At the ML-r²SCAN level, FeNbAu [Cmcm] shows an estimated band gap with spin-orbit coupling of 0.00 eV. According to ML-r²SCAN, Y₈ScIn₃N₁₂ [Cmc2₁] has an electron polaron binding of 63 meV.